Estimates, from a fitted model

For each compound: ML-estimated in-plane lattice constant [ångströms]; ML-estimated total thermal conductivity [W/(cm K)]; ML-estimated polycrystalline bulk modulus [GPa]; ML-estimated enthalpy of formation [eV/atom]
YAl2.66Si0.34 [No. 194] 7.61 0.238 80 -0.54
LuBi3Pb2O8 [Pn-3m] 8.73 0.0107 48 -1.65
Ni25S27Sn6 [No. 221] 7.26 0.087 90 -0.48
LaLuPd4 [No. 216] 7.32 0.207 120 -0.89
Hg(BiTe2)2 [I-4] 4.967 0.0069 33 -0.19
Ir4LuPt [No. 191] 5.296 0.136 260 -0.43
AsHf4Ni2 [No. 227] 11.50 0.0408 150 -0.70
Ge0.46Sn0.54Bi2Te4 [No. 166] 4.309 0.0064 36 -0.24
Y0.66Gd0.34VO4 [No. 141] 7.19 0.074 130 -3.18
B3C15CeF15N9 [No. 176] 10.30 0.0248 12 -1.02
CsF6VZr [No. 136] 8.08 0.0122 41 -3.49
Ni0.2Mn0.8Ga2Se4 [No. 82] 5.751 0.0228 45 -0.75
CaIn2As1.9Si0.1 [No. 194] 4.261 0.0281 55 -0.65
Fe1.33Si0.0504Ni1.6296P0.99 [No. 82] 9.19 0.0495 180 -0.45
ClSTm [No. 129] 4.356 0.0302 33 -2.46
Cd3Eu2 [No. 136] 7.20 0.146 36 -0.39
GdPbRh [No. 186] 7.25 0.071 100 -0.72
Sr2SSeO6 [Fm-3m] 8.21 0.0134 56 -2.29
Co2GeO8V2 [No. 110] 8.26 0.0265 120 -2.02
RbZn4 [No. 139] 7.26 0.235 33 -0.07
KTeAu0.7Cu0.3 [No. 194] 4.761 0.0122 28 -0.67
Cs2H6Zr [No. 225] 7.94 0.0209 17 -0.41
Cu1.62Sb1.38SnSe4 [No. 121] 5.765 0.0129 43 -0.32
KCaF3 [Pm-3m] 4.432 0.0436 50 -3.73